Rough figures, taken from calculations and perturbed at random.

Q: What is the approximate LDA (VASP, on a learned potential's structure) mean segregation energy ΔE_seg per point defect for a Σ13(510) GB in Mo with O_i (site 1) + O_i (site 2)? A: -2.4 eV.
Applied to substitutional P on Ge site 2 of plane 3, with 3 Ge and 1 Si nearest neighbors, in sample 3 of an amorphous Ni0.50(Si,Ge)0.50 contact to Si0.5Ge0.5, approximate r2SCAN (VASP, unrelaxed) gives the ΔΦ_Bn as about -0.5 eV.
Modelling Si substituting for Sc paired with Zr substituting for Sc in cubic scandium oxide with approximate PBE0, one finds that the binding energy E_b for (Si_Sc-Zr_Sc) (q = +2) from Si_Sc (q = +1) + Zr_Sc (q = +1) (energy cost of separating the pair) is about 0.1 eV.
Turning to As for Si in plane 3 (site 4, with 4 Si as neighbours) at a contact of amorphous Ti0.50Si0.50 on Si, sample 14, the approximate r2SCAN (VASP, unrelaxed, k points: 4) segregation energy with respect to a bulk site amounts to about -0.68 eV.
Property: work of separation W_sep; system: I41/amd YSi2(001) on Cmcm BaPd(010); approximate r2SCAN+rVV10 value: 1.6 J m⁻².
Our approximate DFT-r2SCAN estimate of the E_m (3D, upper bound) for N_i migration in bulk 2H-molybdenum disulfide (P6_3/mmc, hexagonal, 1- charge state) is 2.80 eV.
If approximate DFT-HSE06 is used for La substituting for Al paired with Si substituting for Al in α-alumina (R-3c, rhombohedral), the resulting binding energy E_b for neutral pair from neutral constituents (energy cost of separating the pair) is about 0.08 eV.
